Learned estimates of DFT results (not simulated directly).

ZnSnO3 (R3c), Sb on Sn's site; ML-DFT-HSE06 (remark: further charges may be stable); (0/1+) level relative to the valence band maximum: 3.18 eV